Neural-network predictions for materials that may not exist (not calculations):

Compound & Space group & Case & Theory & Close anti-site pair energy [eV] \\
\hline
Sc$_{3}$SeC & No. 63 & interchange of one Se atom and one Sc atom, charge: 0 & ML-r²SCAN & 6.4 \\
InBi$_{2}$O$_{4}$Br & No. 123 & interchange of one Bi atom and one In atom, charge: 0 & ML-r²SCAN & 1.4 \\
Na2Hf(PO4)2 & C2/c & Na and Hf on each other's sites, charge: 0 & ML-r²SCAN & 1.7 \\
Y4Al5Cu4Au4 & Cmcm & Al and Y on each other's sites, charge: 0 & ML-r²SCAN & 1.7 \\